Calculated results with some random noise added

cubic carbon [Fd3̄m, #227], interstitial platinum diffusion, diamond-cubic, neutral charge state by approximate r2SCAN => migration barrier in all three dimensions 4.43 eV
cubic carborundum [F4̄3m, #216], V(C)-mediated N(C) diffusion, 3C, 2+ charge state, unpaired electrons: 1 by approximate r2SCAN => migration barrier in all three dimensions 5.02 eV
cubic gallium monoarsenide [F4̄3m, #216], V(Ga)-mediated Zn(Ga) diffusion, zinc-blende, 4- charge state by approximate r2SCAN (remark: The guest and the vacancy have formal charges of one sign, so they may repel, and be kept together only by the definition) => migration barrier in all three dimensions 2.22 eV
cubic boron nitride [F4̄3m, #216], V(B)-mediated In(B) diffusion, zinc-blende, 3- charge state by approximate r2SCAN => migration barrier in all three dimensions 3.27 eV